{"compound": "antifluorite potassium telluride", "system": "substitutional fluorine on the tellurium site (FTe)", "method": "ML-r²SCAN+rVV10 with HSE06 band edges", "remark": "further charges may be stable", "(0/+1) CTL above the VBM [eV]": 2.1}
{"compound": "orthorhombic Ni7RhN2", "space_group": "Amm2", "method": "ML-r2SCAN meta-GGA", "E_f [eV per atom]": 0.1}
{"compound": "orthorhombic Y6Pd5", "space_group": "Cmme", "method": "ML-r2SCAN meta-GGA", "plasma energy ħω_p [eV]": 3.2}
{"compound": "rhombohedral VTc5", "space_group": "R-3", "system": "technetium–vanadium anti-site defect pair, charge: 0", "method": "ML-r2SCAN meta-GGA", "E_f (close antisite pair) [eV]": 0.0}
{"compound": "ScNbSi2O8", "space_group": "I-4m2", "system": "(103) surface", "method": "ML-r²SCAN+rVV10", "ionisation energy [eV]": 7.6}
{"compound": "tetragonal MgCd2Te3", "space_group": "I-4m2", "method": "ML-HSE06 hybrid DFT", "electronic dielectric constant": 6.3}
{"compound": "(110) monoclinic Sn2SiO6 surface", "space_group": "C2/c", "system": "from the bulk band edges", "method": "ML-HSE06 hybrid DFT", "ionisation energy [eV]": 8.5}
{"compound": "melt-quenched amorphous aluminum strontium silicon oxide (Al0.76Sr0.2Si0.04O1.42)", "method": "ML-r²SCAN+rVV10", "remark": "a learned potential made the glass", "mass density [g/cm³]": 3.3}
{"compound": "HfIrSiTe6", "space_group": "P21/m", "method": "ML-r²SCAN+rVV10", "predicted energy gap [eV]": 0.0}
{"compound": "monoclinic sodium carbonate", "space_group": "P21", "system": "at 300 K", "method": "ML-r2SCAN meta-GGA", "isotopically pure κph [W m⁻¹ K⁻¹]": 1.5}
{"compound": "TlYNbO2", "space_group": "Cm", "system": "(001) surface", "method": "ML-r2SCAN meta-GGA", "work function [eV]": 3.9}
{"compound": "amorphous Sb25As18Si15Se42", "method": "ML-r²SCAN+rVV10", "remark": "a learned potential made the glass", "mass density [g/cm³]": 4.5}